Within ML-r²SCAN with HSE06's shift, glassy 58.2SiO2–21.2B2O3–20.6HfO2 (mol%) (remark: a learned potential made the glass; this method failed a lab check) is found to have an estimated Tauc-plot optical bandgap of 6.50 eV.
amorphous Zr97Cu3 oxide was studied in ML-r²SCAN with HSE06's shift (remark: a learned potential made the glass; this method failed a lab check), where its estimated Tauc-plot optical bandgap equals 4.85 eV.
Within ML-r²SCAN with HSE06's shift, glassy 55.1HfO2–19.8La2O3–25.1ZrO2 (mol%) (remark: a learned potential made the glass; this method failed a lab check) is found to have an estimated Tauc-plot optical bandgap of 5.35 eV.
amorphous Bi74Te19Hf7 oxide was studied in ML-r²SCAN with HSE06's shift (remark: a learned potential made the glass; this method failed a lab check), where its estimated Tauc-plot optical bandgap equals 3.27 eV.
glassy W48Bi14Te38 was studied in ML-r²SCAN with HSE06's shift (remark: a learned potential made the glass; this method failed a lab check), where its estimated Tauc-plot optical bandgap equals 1.53 eV.
glassy 50.5SiO2–24.7SrO–17.2TiO2–7.5B2O3 (mol%) was studied in ML-r²SCAN with HSE06's shift (remark: a learned potential made the glass; this method failed a lab check), where its estimated Tauc-plot optical bandgap equals 4.58 eV.
Within ML-r²SCAN with HSE06's shift, glassy Si0.63Al0.37O1.084N0.487 (remark: a learned potential made the glass; this method failed a lab check) is found to have an estimated Tauc-plot optical bandgap of 5.51 eV.
Within ML-r²SCAN with HSE06's shift, glassy Si0.74Mg0.26O0.196N1.029 (remark: a learned potential made the glass; this method failed a lab check) is found to have an estimated Tauc-plot optical bandgap of 4.62 eV.
amorphous As31Ge29Se40 was studied in ML-r²SCAN with HSE06's shift (remark: a learned potential made the glass; this method failed a lab check), where its estimated Tauc-plot optical bandgap equals 1.08 eV.
Within ML-r²SCAN with HSE06's shift, glassy 68.9B2O3–19.8Al2O3–11.3GeO2 (mol%) (remark: a learned potential made the glass; this method failed a lab check) is found to have an estimated Tauc-plot optical bandgap of 6.51 eV.
Within ML-r²SCAN with HSE06's shift, glassy 69.5Ta2O5–23.7ZrO2–6.8SiO2 (mol%) (remark: a learned potential made the glass; this method failed a lab check) is found to have an estimated Tauc-plot optical bandgap of 4.71 eV.
amorphous Hf54Si35Sr11 oxynitride with 38% N was studied in ML-r²SCAN with HSE06's shift (remark: a learned potential made the glass; this method failed a lab check), where its estimated Tauc-plot optical bandgap equals 3.91 eV.
amorphous Si86Zr14 oxynitride with 64% N was studied in ML-r²SCAN with HSE06's shift (remark: a learned potential made the glass; this method failed a lab check), where its estimated Tauc-plot optical bandgap equals 3.67 eV.
amorphous Sn61In21Zn10Sr8 oxide was studied in ML-r²SCAN with HSE06's shift (remark: a learned potential made the glass; this method failed a lab check), where its estimated Tauc-plot optical bandgap equals 2.30 eV.
glassy 43.9Al2O3–31.6Y2O3–24.6HfO2 (mol%) was studied in ML-r²SCAN with HSE06's shift (remark: a learned potential made the glass; this method failed a lab check), where its estimated Tauc-plot optical bandgap equals 5.77 eV.
Within ML-r²SCAN with HSE06's shift, glassy Te67Ge16Se17 (remark: a learned potential made the glass; this method failed a lab check) is found to have an estimated Tauc-plot optical bandgap of 0.69 eV.
Within ML-r²SCAN with HSE06's shift, glassy 68.1TiO2–27.2HfO2–4.7Nb2O5 (mol%) (remark: a learned potential made the glass; this method failed a lab check) is found to have an estimated Tauc-plot optical bandgap of 4.10 eV.
Within ML-r²SCAN with HSE06's shift, glassy Ge32As21In11Se36 (remark: a learned potential made the glass; this method failed a lab check) is found to have an estimated Tauc-plot optical bandgap of 0.68 eV.
glassy Sb53As19S19Nb9 was studied in ML-r²SCAN with HSE06's shift (remark: a learned potential made the glass; this method failed a lab check), where its estimated Tauc-plot optical bandgap equals 0.46 eV.
glassy 79La2O3–21Ga2O3 (mol%) was studied in ML-r²SCAN with HSE06's shift (remark: a learned potential made the glass; this method failed a lab check), where its estimated Tauc-plot optical bandgap equals 4.88 eV.
amorphous Hf62Si19Mg13Al6 oxynitride with 75% N was studied in ML-r²SCAN with HSE06's shift (remark: a learned potential made the glass; this method failed a lab check), where its estimated Tauc-plot optical bandgap equals 3.25 eV.
glassy Al0.77Ba0.23O0.843N0.361 was studied in ML-r²SCAN with HSE06's shift (remark: a learned potential made the glass; this method failed a lab check), where its estimated Tauc-plot optical bandgap equals 4.10 eV.
glassy 48.4TiO2–24.2B2O3–27.3BaO (mol%) was studied in ML-r²SCAN with HSE06's shift (remark: a learned potential made the glass; this method failed a lab check), where its estimated Tauc-plot optical bandgap equals 4.37 eV.
glassy Si0.89Zr0.11O0.494N1.004 was studied in ML-r²SCAN with HSE06's shift (remark: a learned potential made the glass; this method failed a lab check), where its estimated Tauc-plot optical bandgap equals 3.69 eV.
amorphous Sb15Ag10Ge6Te69 was studied in ML-r²SCAN with HSE06's shift (remark: a learned potential made the glass; this method failed a lab check), where its estimated Tauc-plot optical bandgap equals 0.42 eV.
Within ML-r²SCAN with HSE06's shift, glassy 74ZrO2–10.5Y2O3–15.5WO3 (mol%) (remark: a learned potential made the glass; this method failed a lab check) is found to have an estimated Tauc-plot optical bandgap of 4.35 eV.
Within ML-r²SCAN with HSE06's shift, amorphous Ta65Cu20Au15 oxide (remark: a learned potential made the glass; this method failed a lab check) is found to have an estimated Tauc-plot optical bandgap of 4.11 eV.
glassy Hf0.9Y0.1O0.837N0.742 was studied in ML-r²SCAN with HSE06's shift (remark: a learned potential made the glass; this method failed a lab check), where its estimated Tauc-plot optical bandgap equals 3.26 eV.
Within ML-r²SCAN with HSE06's shift, glassy 70WO3–30BaO (mol%) (remark: a learned potential made the glass; this method failed a lab check) is found to have an estimated Tauc-plot optical bandgap of 4.47 eV.
Within ML-r²SCAN with HSE06's shift, amorphous Sb11As4Ti4Se81 (remark: a learned potential made the glass; this method failed a lab check) is found to have an estimated Tauc-plot optical bandgap of 1.32 eV.
Within ML-r²SCAN with HSE06's shift, glassy 84.7PbO–5.8Nb2O5–9.5SiO2 (mol%) (remark: a learned potential made the glass; this method failed a lab check) is found to have an estimated Tauc-plot optical bandgap of 2.99 eV.
Within ML-r²SCAN with HSE06's shift, glassy Hf0.89Al0.11O1.251N0.463 (remark: a learned potential made the glass; this method failed a lab check) is found to have an estimated Tauc-plot optical bandgap of 3.79 eV.